These calculated values have been blurred a little, so none is exact

crystal; symmetry; system; theory; remark; result
α-Al2O3; R-3c; La_Al-H_i pair; approximate HSE06; -; binding energy associated with La_Al(0) + H_i(+1) → La_Al–H_i(+1) 1.04 eV
monoclinic HfO2; P21/c; nearest-neighbor pair of Lu in place of one Hf atom and substitutional Ca on the Hf sublattice; approximate HSE06; "the host may rearrange around Ca_Hf–Lu_Hf(+1); the host may rearrange around Ca_Hf(0)"; pair binding energy at total charge +1 1 eV
β-Ga2O3; C2/m; complex of Li occupying one Ga site and substitutional Be on the Ga site at nearest-neighbour separation; approximate HSE06; -; fixed-charge binding energy for Be_Ga(-1) + Li_Ga(-2) → Be_Ga–Li_Ga(-3) -0.64 eV
baddeleyite (ZrO2); -; C_O-Sr_Zr pair; approximate HSE06; the host may rearrange around Sr_Zr(0); neutral binding energy 5.21 eV